These calculated values have been blurred a little, so none is exact

approximate r2SCAN predicts that Ru_i [0] in SiC [P63mc] (4H) has an energy barrier for diffusion (excluding formation) (within the (0 0 1) plane) of 1.57 eV.